K2 Se3 in Pnma, no. 62 by ML-r²SCAN+rVV10 => isotopically pure average lattice thermal conductivity at 300 K (r2SCAN, BTE) 0.71 W/(m K)
amorphous Mg0.4Al0.27Si0.23Ti0.1O1.465 by an ML model of a learned potential => mass density ρm 2.85 g/cm^3
Ba3 Ge2 Ni4 O29 Os6 in P31m, no. 157 by ML-r²SCAN+U => estimated energy gap 0.33 eV
O4 Sc1 Ta1 in Cmmm, no. 65 by ML-r2SCAN => electron band mass 0.85 m0
monolayer Sb2Te3 on Ni(100) by ML-r²SCAN+rVV10 with HSE06 band edges (remark: this method failed a lab check) => barrier height ΦBn -0.18 eV
interface between Mg2Er and SiGe(001) by ML-r²SCAN with HSE06 band edges (remark: this method failed a lab check; 4f levels left out) => barrier height ΦBn 0.30 eV
B28 C3 in P1, no. 1 by ML-r²SCAN+rVV10 => isotopically pure average lattice thermal conductivity at 300 K (r2SCAN, BTE) 83 W/(m K)
BeSi3–amorphous HfSiO4 interface by ML-r2SCAN (remark: a learned potential made the glass; this method failed a lab check) => effective metal work function 3.97 eV
interface between HfSi2 and SiGe(110) by ML-r²SCAN with HSE06 band edges (remark: this method failed a lab check) => barrier height ΦBn 0.67 eV
SrCaMgZn in F-43m, (211) surface by ML-r2SCAN => specific surface energy 0.64 J m⁻²
Al1 O6 Sc3 (010) in Cmc21, no. 36 by ML-RPBE => RPBE-calculated adsorption energy E_ads for OH 0.69 eV
amorphous Sr61Hf39 oxide by ML-r²SCAN+rVV10 (remark: a learned potential made the glass) => ΔEf -3.42 eV/atom